These calculated values have been blurred a little, so none is exact

When Hf on Ge's site next to N on O's site in alpha-quartz GeO2 in P3121 is calculated with approximate HSE06 (remark: the host may rearrange around Hf_Ge–N_O(+2); the host may rearrange around N_O(+2)), the binding energy Eb for (Hf_{Ge}–N_{O})²⁺ formed from Hf_{Ge}⁰ + N_{O}²⁺ (positive if bound) is 0.6 eV.
When substitutional sulfur on the carbon site paired with substitutional boron on the carbon site in 4H-SiC in P6₃mc, hexagonal is calculated with approximate HSE06, the binding energy Eb for neutral defects (positive if bound) is 3.06 eV.
When a phosphorus-on-indium antisite paired with substitutional beryllium on the indium site in zinc blende InP is calculated with approximate HSE06, the binding energy Eb for neutral defects (positive if bound) is 1.71 eV.
When hydrogen at an interstitial site paired with a nitrogen monovacancy in sinoite (Si₂N₂O) is calculated with approximate HSE06 (remark: v_N–H_i(0) can rearrange into a lower defect; v_N–H_i can rearrange into a lower defect; v_N(0) can rearrange into a lower defect; v_N can rearrange into a lower defect), the binding energy Eb for neutral defects (positive if bound) is 3.79 eV.
When substitutional germanium on the zirconium site paired with substitutional aluminum on the zirconium site in baddeleyite (ZrO₂) is calculated with approximate HSE06, the binding energy Eb for Fermi energy at mid-gap (positive if bound) is 0.24 eV.
We ran approximate HSE06 on N on O's site next to a vacancy of O in cubic Sc2O3 in Ia-3 (remark: N_O–v_O(+6) may not be converged) and found that its binding energy Eb for Fermi level at the host's own trapped hole's level (positive if bound) is -1.63 eV.
When an aluminum monovacancy paired with substitutional oxygen on the nitrogen site in w-AlN is calculated with approximate HSE06 (remark: v_Al can rearrange into a lower defect), the binding energy Eb for (O_{N}–V_{Al})⁰ formed from O_{N}¹⁺ + V_{Al}¹⁻ (positive if bound) is 2.11 eV.
We ran approximate HSE06 on fluorine at an interstitial site paired with substitutional phosphorus on the nitrogen site in wurtzite GaN in P6₃mc, hexagonal (remark: F_i can rearrange into a lower defect) and found that its binding energy Eb for (P_{N}–Fᵢ)³⁺ formed from P_{N}¹⁺ + Fᵢ¹⁺ + h⁺ (positive if bound) is 3.1 eV.